# ML estimates

With ML-r²SCAN+rVV10, we obtain for rhombohedral PdCoO2(01-12) on top of tetragonal CuAl2(211) a work function difference (PdCoO2 minus CuAl2) of 0.62 eV. With ML-r²SCAN+rVV10, we obtain for orthorhombic Fe3Al2Si4(010) on top of cubic Laves phase HfMo2(100), fit 2 a work function difference (Fe3Al2Si4 minus HfMo2) of 0.66 eV. Calculations on monoclinic TiO(20-1) on top of rhombohedral LaCuO3(01-12) with ML-r²SCAN+rVV10 yield a work function difference (TiO minus LaCuO3) of -2.87 eV. Calculations on cubic TiN(100) on top of orthorhombic TiSi(110) with ML-r²SCAN+rVV10 yield a work function difference (TiN minus TiSi) of -1.23 eV. Calculations on rhombohedral Pt3Te4(0001) on top of cubic ZrMo2(111) with ML-r²SCAN+rVV10 yield a work function difference (Pt3Te4 minus ZrMo2) of 0.54 eV. With ML-r²SCAN+rVV10, we obtain for P63/mmc Zr(10-11) on Im-3m Cr(110) a work function difference (Zr minus Cr) of -0.97 eV. With ML-r²SCAN+rVV10, we obtain for Pm-3m ErMg(110) on I4/mcm Fe2B(211) a work function difference (ErMg minus Fe2B) of -1.12 eV. With ML-r²SCAN+rVV10, we obtain for bcc Li(111) on top of orthorhombic BiTi8O7(010) a work function difference (Li minus BiTi8O7) of -0.46 eV. Calculations on hexagonal Mg(0001) on top of trigonal TiSe2(0001), fit 2 with ML-r²SCAN+rVV10 yield a work function difference (Mg minus TiSe2) of -1.72 eV. Calculations on orthorhombic ZrGe2(010) on top of hexagonal Nb2GaC(0001) with ML-r²SCAN+rVV10 yield a work function difference (ZrGe2 minus Nb2GaC) of 0.20 eV. With ML-r²SCAN+rVV10, we obtain for orthorhombic NiGe(101) on top of L12 ScRh3(100) a work function difference (NiGe minus ScRh3) of -0.07 eV. Calculations on Fm-3m Co(100) on Cmcm HfSi2(010), fit 2 with ML-r²SCAN+rVV10 yield a work function difference (Co minus HfSi2) of -0.57 eV. Calculations on P63/mmc Ti(0001) on I41/amd Sn(101) with ML-r²SCAN+rVV10 yield a work function difference (Ti minus Sn) of 0.46 eV. With ML-r²SCAN+rVV10, we obtain for cubic ZrIr3(100) on top of α-Al(111) a work function difference (ZrIr3 minus Al) of 0.96 eV. Calculations on Im-3m V(100) on P63/mmc PdTe(10-10) with ML-r²SCAN+rVV10 yield a work function difference (V minus PdTe) of -1.04 eV. Calculations on hexagonal NbSi2(0001) on top of hexagonal CuS(0001) with ML-r²SCAN+rVV10 yield a work function difference (NbSi2 minus CuS) of 0.25 eV. With ML-r²SCAN+rVV10, we obtain for β-W(100) on top of fluorite-type DyH2(111) a work function difference (W minus DyH2) of 2.15 eV. Calculations on R-3m PtCoO2(01-12) on Pm-3m RuAl(110) with ML-r²SCAN+rVV10 yield a work function difference (PtCoO2 minus RuAl) of 0.26 eV. With ML-r²SCAN+rVV10, we obtain for Im-3m Li(100) on P-6m2 WN(10-10) a work function difference (Li minus WN) of -2.06 eV. With ML-r²SCAN+rVV10, we obtain for bcc Li(100) on top of cubic LaB6(111), fit 2 a work function difference (Li minus LaB6) of -0.90 eV. Calculations on bcc V(111) on top of hexagonal Be(0001) with ML-r²SCAN+rVV10 yield a work function difference (V minus Be) of -1.52 eV. With ML-r²SCAN+rVV10, we obtain for hcp Os(10-11) on top of orthorhombic ZrPtGe(101) a work function difference (Os minus ZrPtGe) of 1.19 eV. With ML-r²SCAN+rVV10, we obtain for hexagonal NbSe2(0001) on top of tetragonal Ti5Si4(001) a work function difference (NbSe2 minus Ti5Si4) of 1.98 eV. Calculations on hexagonal VB2(10-11) on top of orthorhombic Ir2Si(010), fit 3 with ML-r²SCAN+rVV10 yield a work function difference (VB2 minus Ir2Si) of -0.46 eV.